ML-HSE06 gives As1 Ga3 S7(11-20) surface [R3m] (from the bulk band edges) an ionization energy of 6.85 eV.

ML-HSE06 gives a (102) slab of Ba2Sc2Se5 (barium scandium selenide) [Ima2] (from the bulk band edges) an ionization energy of 5.09 eV.

ML-r2SCAN+rVV10 gives a (210) slab of AgGaTe2 (silver gallium telluride) [Pna21] (from the bulk band edges) an ionization energy of 5.09 eV.

ML-HSE06 predicts that a (10-10) slab of GaSb (gallium antimonide) [P63mc] (from the bulk band edges) has an ionization energy of 4.63 eV.

ML-r2SCAN gives N1 P1 Si1 Zn1(010) surface [Cc] (from the bulk band edges) an ionization energy of 5.72 eV.

ML-HSE06 gives a (101) slab of Ga2TiO5 (gallium titanium oxide) [Pnnm] (from the bulk band edges) an ionization energy of 8.18 eV.

ML-r2SCAN gives Bi8 Cd1 Mg3 S8 Se8(011) surface [Pmmn] (from the bulk band edges) an ionization energy of 5.69 eV.

ML-HSE06 predicts that the (10-1) surface of MnWO4 [C2/m] (from the bulk band edges) has an ionization energy of 6.50 eV.

ML-HSE06 predicts that As1 Bi1 O5 Pb1(001) surface [P-1] (from the bulk band edges) has an ionization energy of 6.67 eV.

ML-r2SCAN predicts that a (02-21) slab of PbSn7S8 (lead tin sulfide) [R3] (from the bulk band edges) has an ionization energy of 5.02 eV.

ML-r2SCAN predicts that a (01-13) slab of Sr9Sn3S2 (strontium tin sulfide) [P-3m1] (from the bulk band edges) has an ionization energy of 2.38 eV.

ML-r2SCAN+rVV10 predicts that the (0001) surface of CdMgSe2 [P3m1] (from the bulk band edges) has an ionization energy of 6.11 eV.

ML-r2SCAN gives the (100) surface of RaLa2Si3O10 [P21/m] (from the bulk band edges) an ionization energy of 5.83 eV.

ML-r2SCAN gives ordered Mg0.5Hg0.5S(001) surface [P-4m2] (from the bulk band edges) an ionization energy of 6.18 eV.

ML-HSE06 predicts that a (20-1) slab of Li2FeTiO4 (lithium iron titanium oxide) [Cm] (from the bulk band edges) has an ionization energy of 3.81 eV.

ML-HSE06 gives a (110) slab of GaAs (gallium arsenide) [F-43m] (from the bulk band edges) an ionization energy of 5.30 eV.

ML-HSE06 predicts that ordered AlAs0.5P0.5(112) surface [P-4m2] (from the bulk band edges) has an ionization energy of 5.95 eV.

ML-r2SCAN predicts that a (130) slab of SrSnO3 (strontium tin oxide) [Cmcm] (from the bulk band edges) has an ionization energy of 4.97 eV.

ML-r2SCAN+rVV10 gives a (101) slab of Bi2S3 (bismuth sulfide) [Pnma] (from the bulk band edges) an ionization energy of 6.26 eV.

ML-r2SCAN+rVV10 predicts that a (110) slab of CaAu2SnS4 (calcium gold tin sulfide) [C2221] (from the bulk band edges) has an ionization energy of 5.45 eV.

ML-r2SCAN predicts that a (100) slab of Ag2BeSnS4 (silver beryllium tin sulfide) [I-42m] (from the bulk band edges) has an ionization energy of 5.86 eV.

ML-HSE06 predicts that As2 Fe1 O6 Sr2(131) surface [C2/m] (from the bulk band edges) has an ionization energy of 4.70 eV.

ML-r2SCAN predicts that the (001) surface of La2MoO6 [Pmn21] (from the bulk band edges) has an ionization energy of 6.04 eV.

ML-r2SCAN gives a (010) slab of RaV2O6 (radium vanadium oxide) [C2/m] (from the bulk band edges) an ionization energy of 6.87 eV.